Every entry in this file is a machine-learned estimate of what the listed functional would return, not a calculated or measured result. Some random noise has been added.

At the estimated r2SCAN level, the best-site segregation energy (interface minus semiconductor interior) for interstitial Sc placed at the amorphous HfO2-on-Si(001) interface (remark: an idealized interface; a learned potential made the glass) is -3.8 eV.
The entry for a defect pair in Si (Fd-3m) with Zr occupying one Si site next to one Bi atom in place of a host Si atom records the estimated HSE06 neutral-pair binding energy (positive when the pair is more stable than its separate neutral parts) as 1.6 eV.
For reference, the estimated r2SCAN segregation energy (final minus initial energy as the dopant leaves the semiconductor interior for the best interface site) for the NiGe/Ge(001) interface with Se substituting for Ge (remark: an idealized interface) is about -2.21 eV.
The short answer is that the estimated HSE06 total complex binding energy (summed formation energies of the neutral constituents minus that of the neutral cluster) for the vacancy-dopant cluster BiMg2V in silicon is about 6.0 eV.
Checked the estimated HSE06 binding energy (drop in energy from two distant neutral defects to one neutral pair) for a vacancy on the O sublattice next to a single N interstitial in HfO2 (Pca21) and got 6.8 eV.
The value we adopt for the estimated r2SCAN+rVV10 relaxed separation energy per unit area of NiAl(110) on Ta2C(01-11) (anti-CdI2 structure) with 1/4 ML of Cr between them (remark: this method has passed no lab check, and failed one on pairs that react) is 3.3 J/m2.
According to estimated r2SCAN, the segregation energy per atom (most stable interface position minus a position inside the semiconductor) for a single Zn interstitial at an interface site in the amorphous SrO/SiGe(001) stack (remark: an idealized interface; a learned potential made the glass) equals -1.6 eV.
The work of adhesion (energy per area to part the interface into relaxed surfaces, leaving the impurity where the energy is lower) that estimated r2SCAN+rVV10 assigns to the Tl(0001)/ZrO2(-111) (baddeleyite structure) junction incorporating 13.5 atoms/nm² of S (remark: this method failed a lab check: a work of adhesion's change between two substrates) is 0.5 J/m2.
Here the segregation energy (final minus initial energy as the dopant leaves the semiconductor interior for the best interface site) for a single Sb atom replacing Si placed at the Ru2Si (Co2Si type)-on-SiGe(110) interface (remark: an idealized interface) is given by estimated r2SCAN as -1.3 eV.
Turning to Pd on the Zn sublattice immediately neighbouring the Au_i defect in wurtzite ZnO, the estimated HSE06 binding energy (cost of moving the two defects far apart, all species neutral) amounts to 3.56 eV.
Estimated r2SCAN+rVV10 relaxed work of adhesion for a film of Sn(100) on AlF3(11-20) (rhombohedral trifluoride structure) with Cl impurities at 7.7e14 cm⁻² at the interface (remark: this method failed a lab check: a work of adhesion's change between two substrates): about 0.44 J/m².
